| Formula | Symmetry | Method | Average sound speed v_avg [km s⁻¹] |
|---|---|---|---|
| CaSr2Al9 | R-3m | ML-r2SCAN | 3.7 |
| YCu2In2 | I4/mmm | ML-r2SCAN | 2.3 |
| Cd2Cr5(AsO4)6 | P21 | ML-r2SCAN+U | 3.8 |
| Ba2SnZn3Ge4 | P-4m2 | ML-r2SCAN | 2.4 |